Estimates, from a fitted model

For each compound: ML-estimated electron affinity E_A [eV]; ML-estimated average volume per atom [Å^3]; ML-estimated Young's modulus [GPa]
InCl3 is 4.3 27 20.0
LaHBr4 is 3.1 28 25.2
C8I5BrN3Cl3 is 3.7 24 12.4
Mg4NaSb3 is 3.2 28 36.5
Al0.99Ga0.01Sb is 3.8 29 75
Ag0.8Cu0.2Cl is 4.0 22 19.2
CaCu2GeSe4 is 3.8 23 54
Li9O3N is 1.2 8.8 127